Estimates, from a fitted model

Columns: ML-estimated volume per atom [Å³ per atom]; ML-estimated Debye temperature [K]
RbSi6H4OF | 17.19 330
K2Mn2H8C4Cl2O13 | 12.11 330
Zn3H16I2O16 | 10.13 300
Sr3NiI2O9 | 14.44 310
Nb2Ni3O8 (niobium nickel oxide) | 10.69 500
FeBi0.1Sb1.9S4 | 21.8 240
CaNi0.9Pd0.1Ge2O6 | 11.75 480
BaSi2Pd2 | 21.0 260
ZnTe2O2F10 | 14.36 240
Si3IN3O2F6 | 17.03 230
YbCuB5O10 | 9.06 680
Pr2TlGe2 (praseodymium thallium germanide) | 25.1 210
Sc2NiTe4 (scandium nickel telluride) | 25.6 220
orthorhombic K2TaAgO4 (potassium tantalum silver oxide) (Fddd) | 17.98 230
RuB0.1O1.9 | 10.11 540
orthorhombic K2Na3ScO4 (potassium sodium scandium oxide) (Pnnm) | 15.90 430
Ho3Au5O12 | 12.80 320
ordered Zn0.5Cd0.5O2C2N2 | 13.62 280
NaZnPH2O5 | 10.62 410
orthorhombic V4CoAg2O12 (vanadium cobalt silver oxide) (Pnma) | 12.86 360
RhSi0.92Ge0.08 | 13.37 450
Sr3MnPtO6 | 13.70 380
Mn4PtO6 (manganese platinum oxide) | 11.36 410
barium yttrium oxide (BaY2O4) | 15.62 430